Machine-learning estimates, not calculations

| Formula | Symmetry | System | Theory | Result |
|---|---|---|---|---|
| SiC | P63mc | vacancy-mediated tantalum diffusion, 4H, on Si's site, paired with a vacancy of Si, charge -2 | estimated r2SCAN | migration barrier 3.36 eV |
| tetragonal ZrO2 | - | interstitial Sn atoms carrying total charge +2 | surrogate r2SCAN | migration barrier 1.8 eV |
| InP | F-43m | diffusing O interstitials, q = -2, zinc-blende | surrogate HSE06 | kinetic barrier to long-range diffusion 1.89 eV |
| GeO2 | - | +2 state of S on the O site paired with a O vacancy, rutile | ML-predicted r2SCAN | diffusion barrier 2.58 eV |
| AlAs | F-43m | interstitial Co atom, q = +2, zinc-blende | ML-estimated HSE06 | migration barrier 0.73 eV |
| YF3 | - | S_int in charge state +2, orthorhombic | ML-estimated HSE06 | long-range migration barrier 1.2 eV |
| ZrSiO4 | I41/amd | +2 state of mobile interstitial Ag, zircon-type | ML-estimated HSE06 | migration barrier 0.27 eV |
| AlN | P63mc | Si substituting N and migrating via a N vacancy, q = 0, wurtzite | ML-estimated r2SCAN | long-range migration barrier 4.99 eV |
| tetragonal SrTiO3 | - | mobile interstitial P [-1] | surrogate r2SCAN | migration enthalpy 1.23 eV |
| zinc-blende CdTe | - | Hf substituting Cd and migrating via a Cd vacancy carrying total charge -1 | ML-estimated HSE06 | migration barrier 1.47 eV |
| TiN | Fm-3m | vacancy-mediated iodine diffusion, rock-salt, on N's site, paired with a vacancy of N | ML-predicted r2SCAN | long-range migration barrier 3.88 eV |
| polar orthorhombic HfO2 | - | interstitially diffusing Ru carrying total charge +1 | ML-r2SCAN | diffusion barrier 2.5 eV |
| silicon | - | La_Si with a neighbouring V_Si in charge state -2 | surrogate r2SCAN | energy barrier for diffusion (excluding formation) 2.66 eV |
| GaSb | F-43m | La_Ga with a neighbouring V_Ga with charge +3, zinc-blende | ML-estimated r2SCAN | migration energy 2.11 eV |
| LiTaO3 | - | Sn_i carrying total charge +2, rhombohedral | ML-estimated r2SCAN | migration barrier 1.64 eV |
| Ga2O3 | - | C interstitial in the -2 charge state, β-phase | surrogate r2SCAN | diffusion barrier 1.56 eV |
| In0.5Ga0.5As, with In and Ga in alternate (001) planes (the real alloy is mostly random) | - | interstitially diffusing Pt [+2] | ML-r2SCAN | migration barrier 0.69 eV |
| TaN | P-6m2 | Zn migration by the vacancy mechanism, WC-type, on N's site, paired with a vacancy of N | ML-predicted r2SCAN | rate-limiting migration barrier 4.85 eV |
| BAs | F-43m | +2 state of the interstitial Hf atom, zinc-blende | ML-HSE06 | migration barrier 2.7 eV |
| zinc-blende GaP | - | interstitial Ge in the +4 charge state | estimated HSE06 | activation energy for migration 1.95 eV |
| ZnTe | - | diffusing Mg interstitials, q = +2, zinc-blende | surrogate r2SCAN | migration energy 0.75 eV |
| fluorite-type CoSi2 | - | vacancy-mediated In_Si (V_Si partner) | ML-predicted r2SCAN | diffusion barrier 2.17 eV |
| CaF2 | #225 | migration of the vanadium interstitial, fluorite-type, triply positive | ML-predicted r2SCAN | migration barrier 2.06 eV |
| ZnSe | F-43m | Ti migration by the vacancy mechanism, zinc-blende, on Zn's site, paired with a vacancy of Zn, charge -1 | estimated r2SCAN | migration enthalpy 1.5 eV |